Approximate values: calculated results with some random noise added.

[approximate PBE0] The binding energy (positive if they attract) (N_O(+1) + H_i(+1) → N_O–H_i(+2)) for interstitial H paired with a N substitutional on O (H_i–N_O) in corundum (Al2O3) is -0.12 eV.
For reference, the approximate r2SCAN (VASP, relaxed, spin orbit: False) segregation energy from the bulk for Sb for Si in plane 5 (site 1, with 2 Ge and 2 Si as neighbours) at a contact of amorphous Ti0.50(Si,Ge)0.50 on Si0.5Ge0.5, sample 2 is -0.47 eV.
Estimated valence offset (film less substrate) for P63/mmc BN(0001) on P42/nmc HfO2(001) (approximate r2SCAN+rVV10 with HSE06 band edges): about 2.3 eV.
With exchange and correlation described by approximate r2SCAN meta-GGA, the energy relative to the main interface site (in place of Si, in the interior of Si) for the Ge/Si(111) heterostructure with an interfacial Ge or Si atom replaced by N (1.95×10¹⁴ cm⁻²) (remark: another sort of site lies lower) is about 0.1 eV.
We report the approximate HSE06 hybrid DFT segregation energy (from the interior of In0.25Ga0.75N) for Sc in place of Ga or In at the interface of In0.25Ga0.75N on GaN(0001) (2.85×10¹⁴ per cm²) (remark: a nearly equal site gives another shift) as -0.09 eV.
Question: For largely disordered TlW/amorphous HfSiO4, with 2 interfacial O atoms per nm² (remark: a learned potential made the glass), what is the unrelaxed work of separation in approximate r2SCAN meta-GGA? Answer: 1.1 J/m².
Going by approximate r2SCAN+rVV10, the work of separation for the Bi (0001)/Y2Si2O7 (110) interface (remark: this method failed a lab check: a work of adhesion's change between two substrates) should be about 0.4 J/m².
Turning to Cd0.875Hg0.125Se/Mg0.0625Zn0.9375Te, (001) orientation, at the in-plane lattice constant of GaSb, the approximate HSE06 with spin–orbit coupling electron barrier from the first layer into the second amounts to 1.42 eV.
The transition level above valence band (-1/-2) for a Zr substitutional on Al paired with a C substitutional on N (Zr_Al–C_N) in wurtzite AlN (remark: at or just beyond a band edge in HSE06), according to approximate HSE06 hybrid DFT, is about 5.67 eV.
For Sb substituting for Si in plane 2 (site 1, 4 Si neighbors) at the a-Mo0.33Si0.67/Si interface, sample 4, the segregation energy from the bulk at the approximate HSE06 with spin–orbit coupling level of theory is about -0.90 eV.
Density functional theory with approximate HSE06 with spin–orbit coupling puts the shift of the electron barrier for C substituting for Si in plane 3 (site 3, 4 Si neighbors) at the a-Ti0.50Si0.50/Si interface, sample 7 at 0.10 eV.
In the approximate r2SCAN+rVV10 description of a TaN (100) contact to ML WSSe (S side down), the unrelaxed work of separation is about 2.19 J/m².
When diffusion of interstitial C in β-Ga2O3 (4+ charge state) is treated with approximate HSE06 hybrid DFT, the migration barrier (along [0 1 0]) is 1.2 eV.
The table lists the approximate r2SCAN+rVV10 with HSE06 band edges conduction offset (film less substrate) for an InGaO3 (10-10)/KHoS2 (0001) stack (remark: 4f levels left out) as -2.5 eV.
This section concerns ZnSe0.9375S0.0625/Cd0.625Zn0.375S, (001) orientation, at the in-plane lattice constant of GaAs, whose hole barrier from the first layer into the second in approximate HSE06 with spin–orbit coupling is 0.5 eV.
The approximate r2SCAN meta-GGA number for the segregation energy (from the interior of GaAs) of Cu as an interstitial at the interface of AlAs on GaAs(001) (1.56×10¹⁴ per cm²) is -0.11 eV.
